Properties predicted by machine learning for real and hypothetical materials (not simulated directly):

Task: estimate the ML-r²SCAN+rVV10 with HSE06 band edges result for Cs2GeF6 (111)/SnO2 (100).
Answer: valence band offset of Cs2GeF6 with respect to SnO2 -1.03 eV

Q: What does ML-r²SCAN+rVV10 give for non-crystalline Ge12Sb8Te20S60 (at.%) (remark: a learned potential made the glass)?
A: The density ρ is 3.60 g/cm3.

Task: estimate the ML-hybrid DFT (HSE06) result for the EuBi2O4F (114) surface (P4/mmm, No. 123) (from the bulk band edges).
Answer: valence band maximum below the vacuum level 6.05 eV

Task: estimate the ML-DFT (r2SCAN) result for Sr2PrSbO6 (Fm-3m, No. 225) (remark: without LO-TO splitting).
Answer: highest optical phonon frequency at Γ 771 1/cm

Task: estimate the ML-r²SCAN+D3 result for non-crystalline Ga9Ge23Sb13S55 (at.%) (remark: a learned potential made the glass).
Answer: predicted E_gap (excl. tail states) 1.86 eV

Task: estimate the ML-DFT (r2SCAN) result for the InSbO (001) surface (C2/m, No. 12).
Answer: adsorption energy of OOH calculated with the r²SCAN functional 3.78 eV

Q: What does ML-DFT (r2SCAN) give for Ti6AuBi (Pm-3, No. 200)?
A: The plasma frequency is 2.08 eV.

Q: What does ML-DFT (r2SCAN) give for Zr4Ti4ZnN5 (P63/mmc, No. 194)?
A: The plasma frequency is 2.46 eV.